Rough figures, taken from calculations and perturbed at random

The complex formed by an interstitial F atom and Hf-site Sn in monoclinic hafnium oxide was studied in approximate hybrid DFT (HSE06) (remark: Sn_Hf–F_i can rearrange into a lower defect), where its transition level below conduction band (-1/-3) equals 0.88 eV.